Output of a DFT surrogate for possibly hypothetical materials (not first-principles results)

formula	space group	method	static dielectric constant
Y3BeCrO7	P63	ML-r²SCAN and HSE06	15
Sr4SnO6	R-3c	ML-r²SCAN and r²SCAN+rVV10	14
CuTcPbO3	P21/m	ML-r²SCAN+U and HSE06	22
OBiP2S6	Cmce	ML-r²SCAN and r²SCAN+rVV10	17
AgLuGeSe4	I-4	ML-r²SCANh	11
Ca2Te3O8	P-1	ML-DFT-r2SCAN	13
RbGaTe2	I-42d	ML-r²SCANh	9
Sr6Fe2Cu5S2O11	Pc	ML-DFT-r2SCAN	18
MgCoGe2O6	C2/c	ML-r²SCAN+U and HSE06	8
Ca2GaMoO6	P-31m	ML-r²SCAN+U and HSE06	30
BiSc2O2(GaO4)	Pnma	ML-DFT-r2SCAN	22
Sc3V2Ag16S14F7	C2	ML-r²SCAN and PBEsol+U	16